Estimates, from a fitted model

For each compound: ML-estimated modulus of compression [GPa]; ML-estimated average atomic volume [Å³]; ML-estimated Debye temperature [K]
Ba2Rb2C3O9, 36.2 16.27 245
Ge7Au3, 93 19.27 206
Ti0.027Mg0.49Cr0.1207Fe0.3622O, 161 10.05 604
strontium orthogermanate, 88 15.02 401
TiSiS, 140 14.83 654
CuNiO2, 148 9.90 439
PtF2C4O4, 9.2 15.85 176
WFeO3, 172 10.86 401
LiAg3Fe2O6, 110 11.85 299
SbS, 26.8 25.5 202
GaGe3 (P63/mmc), 61 20.6 298
Sc2SnTe4, 41.6 30.1 208
Si0.6Sn0.4, 71 24.9 358
Pt3P2, 205 15.19 237
RuCaF6, 12.5 14.92 252
Sm2CaB2O7, 133 12.01 477